Within ML-DFT (r2SCAN), Na<sub>2</sub>ZnGeSe<sub>4</sub> in I-4, No. 82 is found to have a m<sub>e</sub>* of 0.35 mₑ.
The (10-14) surface of Sc2LaC2 in P-3m1 was studied in ML-DFT (r2SCAN), where its E<sub>vac</sub> − E<sub>F</sub> equals 2.73 eV.